Surrogate-model predictions

Within estimated HSE, Zr on B's site next to interstitial N in cubic BAs (F-43m) is found to have a complex binding energy for Zr_B[+] + N_i[0] → (Zr_B–N_i)[+] (positive if bound) of 0.52 eV.

Within ML-estimated HSE, a complex of a substitutional Nb impurity at the Zr site and vanadium at an interstitial site in monoclinic zirconium(IV) oxide is found to have a complex binding energy for Nb_Zr[+] + vanadium_i[2+] → (Nb_Zr–vanadium_i)[3+] (positive if bound) of -0.25 eV.

Within ML-predicted HSE, a complex of a substitutional F impurity at the O site and a substitutional In impurity at the La site in hexagonal lanthanum sesquioxide (P-3m1) is found to have a complex binding energy for F_O[+] + In_La[2−] → (F_O–In_La)[−] (positive if bound) of 0.59 eV.

A complex of a substitutional Hf impurity at the Al site and Ni at an interstitial site in α-aluminum(III) oxide (R-3c) was studied in estimated HSE, where its complex binding energy for Hf_Al[0] + Ni_i[0] → (Hf_Al–Ni_i)[0] (positive if bound) equals 1.04 eV.

A complex of a substitutional Mn impurity at the Ga site and C at an interstitial site in hexagonal gallium mononitride was studied in ML-estimated HSE (remark: shallow levels aren't counted), where its acceptor level (−/0) above Ev equals 2.55 eV.

Within surrogate HSE, a complex of a substitutional Ge impurity at the Ce site and a native Ce interstitial in fluorite ceric oxide (remark: shallow levels aren't counted) is found to have a transition level (+/3+) below Ec of 1.01 eV.

W_i migration in rutile germanium(IV) oxide (P42/mnm) (q=+4) was studied in estimated HSE, where its migration barrier equals 2.02 eV.

A complex of Li at an interstitial site and Mn at an interstitial site in orthorhombic hafnium(IV) oxide (Pca21) was studied in ML-estimated HSE (remark: shallow levels aren't counted), where its transition level (2−/0) above Ev equals 5.45 eV.